Estimated by a model fitted to DFT

compound, space group, system, functional, migration barrier [eV]
zinc-blende ZnTe, #216, "Al(i) diffusion, 1- charge state", ML-estimated r²SCAN, 0.95
LaAlO3, R-3c, "Pd migration by the interstitial mechanism, rhombohedral, charge +2", ML-predicted r²SCAN, 2.28
wurtzite ZnO, #186, "vacancy-mediated Fe diffusion on the Zn sublattice, 1+ charge state", ML-estimated HSE06, 1.64
zinc-blende ZnSe, #216, "Ru(i) diffusion, 4+ charge state", estimated r²SCAN, 1.47